crystal  symmetry  theory  reflectance at 550 nm [%]
SmLaMgGa  F$\bar{4}$3m, cubic  ML-DFT (r2SCAN)  60
CaLaZrGe$_{2}$  C2/m, monoclinic  ML-DFT (r2SCAN)  46
GdZn$_{2}$Al  Cmcm, orthorhombic  ML-DFT (r2SCAN)  57
Sc2Cu  I4/mcm  ML-DFT (r2SCAN)  52